Estimates, from a fitted model

# ML-estimated static dielectric constant; ML-estimated high-frequency dielectric constant; ML-estimated modulus of rigidity [GPa]
Sr₃SmNb₃O₁₂ = 35 4.35 62
triclinic Tb₂Rh₅Br₂₁ [No. 2] = 5.8 4.70 8.8
Pb₀.₉₂Bi₀.₀₈Te = 390 32.8 23.2
Sr₃MnNb₂O₉ = 40 4.54 72
Cs₃Sb₀.₉Se₀.₁ = 12 6.6 5.6
DyTiNbO6 = 27 4.89 71
monoclinic B₃Ca₄HoS₁₀ [No. 8] = 11 4.79 23.8
ZnCd₂Si₂O₇ = 9 3.08 40.6
NiH5C2BrO4 = 4.5 2.81 13.8
Pr2C3N6 = 11 4.37 36.7
Ca4TaRhO8 = 15 4.32 69
LiReNi₂O₆ = 14 5.0 66
Na₅Co₂F₉ = 6.2 1.87 28.0
Ag₃AsO₃ = 13 5.3 12.6
Bi₂Ca₂O₂Se₃ = 57 11.2 22.3
KEu₅Ta₂Cd₄O₁₆ = 22 4.34 54